Neither calculated nor measured, every value below is a machine-learned model's estimate of what the named method would find. Some random noise has been added.

ML-predicted HSE06 predicts the defect-defect binding energy for the first-neighbour pair formed by Cl substituting for P and Y on the Ga sublattice in GaP (F-43m) (remark: all defects neutral) to be about 1.0 eV.
Estimated binding energy for S on the Te sublattice and interstitial Li in adjacent positions in the ZnTe lattice (remark: all defects neutral) (ML-predicted HSE06): 0.63 eV.
The short answer is that the ML-predicted HSE06 neutral binding energy (referenced to the two isolated neutral defects, positive if pairing is favoured) for HfO2 (P21/c) containing one vanadium atom in place of a host Hf atom and one B atom in place of a host Hf atom as nearest neighbours is 3.8 eV.
Note that the ML-predicted HSE06 pair binding strength (energy by which the neutral pair lies below its separate neutral constituents) for orthorhombic Si2N2O containing the Ca-on-N substitution and the Ga-on-N substitution as nearest neighbours is 1.84 eV.
Note that the ML-predicted HSE06 binding energy (cost of moving the two defects far apart, all species neutral) for Ti occupying one Hf site paired with the Ru interstitial at nearest-neighbour distance in polar orthorhombic HfO2 is 1.4 eV.
For reference, the ML-predicted HSE06 pair binding strength (energy by which the neutral pair lies below its separate neutral constituents) for Zn at a site normally held by Al and a single Sc interstitial on neighbouring sites in AlAs is 2.4 eV.
Entry for the first-neighbour pair formed by interstitial B and an interstitial Cu atom in Al2O3 (R-3c): ML-predicted HSE06 neutral-pair binding energy = about 1.2 eV.
What does ML-predicted HSE06 give for the pairwise binding energy of the nearest-neighbour configuration of an extra Pt atom between lattice sites and substitutional Br on the O site in β-Ga2O3 (remark: all defects neutral)? -0.5 eV.
The ML-predicted HSE06 number for the pairing energy (isolated neutral defects minus neutral pair, positive if bound) of crystalline InGaZnO4, with Ga and Zn ordered in rows with one W atom in place of a host Zn atom sitting right next to interstitial Mn is 0.7 eV.
For the nearest-neighbour pair of an extra Zn atom between lattice sites and F substituting for P in zinc-blende InP, the ML-predicted HSE06 binding energy (neutral pair relative to its separate neutral parts, positive if bound) is about 1.6 eV.
Modelling the nearest-neighbour configuration of the V_As defect and Hf at a site normally held by Ga in GaAs (F-43m) with ML-predicted HSE06, one finds that the association energy (energy released on pairing, with all species neutral) is 1.3 eV.
Going by ML-predicted HSE06, the pairwise binding energy for the W_Ge substitutional defect immediately neighbouring a single Co interstitial in quartz-type GeO2 (remark: all defects neutral) should be 3.01 eV.
[ML-predicted HSE06] The binding energy (separated minus paired, all defects neutral) for AlAs containing one P atom in place of a host As atom and interstitial C as nearest neighbours is about 0.69 eV.
In the case of the Br_O substitutional defect paired with In on the Ti sublattice at nearest-neighbour distance in TiO2 (I41/amd) (remark: all defects neutral), the pair binding energy from ML-predicted HSE06 is 3.8 eV.
With the ML-predicted HSE06 functional, the pair binding energy for H at a site normally held by O paired with substitutional P on the O site at nearest-neighbour distance in Ga2O3 (remark: all defects neutral) works out to about -0.3 eV.
